formula  symmetry  method  result
HoNiSb(110) [F-43m] on a NaErS2(10-14) [R-3m] substrate  -  ML-r2SCAN+rVV10  minimum distance across the interface d_min 2.44 angstrom
BaZr(IO3)6  P-1  ML-DFT-r2SCAN  longitudinal wave velocity 3.42 km/s